Q: What does ML-r2SCAN+rVV10 give for Rb3PoF (space group Pm-3m)?
A: The electron effective mass is 0.24 m0.

Q: What does ML-r2SCAN+rVV10 give for CsCuO(100) grown on In6S7(100) (remark: this method failed a lab check)?
A: The work per unit area to separate the interface into two free surfaces is 0.6 J/m^2.

Q: What does ML-r²SCAN give for CdZn2Er (space group P63mc)?
A: The bulk resistivity at room temperature is 18 μΩ cm.

Q: What does ML-r²SCAN give for B4H glass (3.190 g/cm3) (remark: a learned potential made the glass)?
A: The static dielectric constant is 14.